Formula  Space group  Functional  Remark  Result
LiCoN2O2  Fddd  ML-r2SCAN+U  -  Poisson's ratio 0.30
TiAl3–ZnO(0001) interface  -  ML-r2SCAN with HSE06 band edges  this method failed a lab check  p-type Schottky barrier height 3.3 eV
Zn9Cr8Fe4Co3  R3m  ML-r²SCAN  -  unscreened Drude plasma energy 2.2 eV
KLaGeSe4  P21  ML-r²SCAN  -  r²SCAN energy gap without spin-orbit interaction 2.1 eV